- Sn2Co(PO4)2 (No. 4): ML-HSE06, on the structure from r²SCAN+U clamped-ion dielectric permittivity ε(∞) 3.36
- a-Hf0.6Ba0.4O1.6–GaN interface: ML-r²SCAN with hybrid band edges (remark: a learned potential made the glass; this method failed a lab check) conduction-band offset ΔEc (barrier for electrons) 1.87 eV